ML estimates for possibly hypothetical materials (not simulated directly).

[ML-r²SCAN] a-Ta0.8Sn0.2O2.4 (remark: a learned potential made the glass): dielectric constant κ (static) = 18